Surrogate-model predictions

compound  case  functional  binding energy (positive if they attract) (N_O(+2) + Se_O(0) → N_O–Se_O(+2)) [eV]
tetragonal SrTiO3  nearest-neighbor pair of selenium on the oxygen site and a nitrogen atom occupying an oxygen site  ML-estimated HSE06  0.48